SrIn2ZrN4(02-21) surface (space group P3121, No. 152) by ML-DFT-r2SCAN → r2SCAN-calculated adsorption energy E_ads for OH -1.15 eV